compound; symmetry; case; functional; remark; result
Ti2InBi6Rh; Cmmm; -; ML-r²SCAN+rVV10; -; formation energy from the elements -0.15 eV/atom
Mn5Ru7O16; P2/m; -; ML-r2SCAN; without LO-TO splitting; ω_max(Γ) 651 1/cm
Li3Ag2; Cmcm; (112) surface; ML-r2SCAN; -; energy of adsorption of HCOO (r²SCAN meta-GGA) -3.42 eV
Y4Te3S4; C2/m; (100) surface; an ML model of the study of adsorption in HSE06+D4 (starting from r²SCAN+rVV10's structures); -; E_ads of CO (HSE06+D4) -0.49 eV
orthorhombic BeSiN2(010)/trigonal SrSb2O6(10-12) stack; -; -; ML-r²SCAN+rVV10 with HSE06 band edges; -; valence band lineup (BeSiN2 measured from SrSb2O6) 1.93 eV
BaMnO3; P6_3/mmc; -; ML-HSE06; -; electronic contribution to the dielectric constant 5.00
Nd8Hf12Ga3Ag; P4mm; neutral V_Nd defect, Nd-rich chemical potentials; ML-r2SCAN; -; energy of formation 1.78 eV
CaLaGa; P4/mmm; -; ML-r2SCAN; -; compression modulus 38.3 GPa
hexagonal PtSn(10-10)/B27-TiB(210) junction; -; -; ML-r²SCAN+rVV10; this method failed a lab check; interfacial work of separation 2.62 J/m^2
Ni; -; isolated Sr impurity; ML-r2SCAN; -; ΔH_sol (elemental solute reference) 3.68 eV
AlAsSb (31.25% Sb)/InP (substrate: InAs0.6875P0.3125(001)); -; -; ML-HSE06 + spin-orbit coupling; this method failed a lab check; conduction band lineup (InP measured from AlAs0.6875Sb0.3125) -0.49 eV
La3Cu3Bi4; I-43d; C_i defect; an ML model of the study of a defect (r²SCAN+rVV10, against HSE06's band edges); further charges may be stable; mid-gap defect formation energy in the most favourable chemical-potential limit 3.89 eV